Task: estimate the ML-r²SCAN result for PdCu2Ag (Cmmm).
Answer: shear modulus 47.3 GPa

Task: estimate the ML-r2SCAN+rVV10 with HSE06 band edges result for Ba(110) on BaO-ended BaTiO3(001) (cubic perovskite structure).
Answer: electron barrier 0.02 eV

Q: What does ML-r2SCAN+rVV10 give for C14H10N6 (#2)?
A: The electron effective mass is 5.1 electron masses.

Q: What does ML-HSE06 give for BaGaO7YZn3(11-20) (#186) (from the bulk band edges)?
A: The ionization energy is 6.88 eV.

Task: estimate the ML-r²SCAN result for As2InIrNi (#119).
Answer: plasma frequency 4.00 eV

Q: What does ML-r2SCAN+rVV10 give for amorphous Ga49Te30In21 (remark: a learned potential made the glass)?
A: The formation energy is -0.10 eV/atom.

Task: estimate the ML-r2SCAN+rVV10 with HSE06 band edges result for a bcc Nb(110)/orthorhombic CuSbS2(001) stack (remark: this method failed a lab check).
Answer: electron barrier 0.68 eV

Task: estimate the ML-PBEsol result for B4Ga2Hf3Mg (#166).
Answer: estimated band gap 0.00 eV

Q: What does ML-HSE06 give for K2WMo2O10 (P212121)?
A: The electronic permittivity is 3.27.

Task: estimate the ML-r²SCAN result for CuZn in contact with AlN(0001).
Answer: interface energy 1.94 J/m²

Task: estimate the ML-r2SCAN+U result for InMoO4 (#60) (at 300 K).
Answer: isotopically pure lattice thermal conductivity 5.9 W/(m K)

Q: What does ML-r2SCAN+rVV10 give for Re(0001) on Y2O3(110) (bixbyite structure) (remark: this method failed a lab check)?
A: The work of separation is 1.46 J/m².